Estimates, from a fitted model

ML-estimated static dielectric constant
O6PbSiTe: 19.9
Tm2O2Te: 19.5
K3.12As0.85N0.15O4: 7.2
CuGe2Mg2O7: 8.6
S0.97Te0.03 (R-3): 6.7
SrHfTeO6 (P312, No. 149): 11.2
AgB0.06Bi0.94MoWO8: 28.3
Pr4AsFO8: 16.5
Bi2Ti2PtO9 (C2/m): 65
BiNbCo0.0004Cu0.0066V0.006O4.022: 51
Ca4LaIn3O10: 18.1
EuBr3: 8.0
GaVO4 (gallium vanadate): 10.5
scandium manganese oxide Sc2MnO4: 12.6
europium hafnium oxide EuHfO3: 23.3
ScAl(BiO3)2: 59
Zn4Ga6SO12: 8.1
gadolinium zinc oxide GdZnO3: 20.0
Ge0.4C0.6 (P63/mmc, No. 194): 9.8
NaLu2SbTiS8: 23.4
Ba3ZnP2O9: 12.5
Na3P3Bi2O12: 15.2
potassium thallium oxide KTlO2 (R-3m, No. 166): 11.6
rubidium lithium zirconium oxide Rb2Li14Zr3O14: 12.2
sodium vanadium selenide Na4VSe4 (P21/c, No. 14): 8.6
Ca2AlO3F: 12.3
BaTiGe3S9: 13.5
dysprosium iron selenide DyFeSe3: 20.6
CeCoH3SO7: 8.3
Li3Ce3S2O12: 10.6
BeAlGeO4(OH): 7.1
NdP3H5NO10: 6.8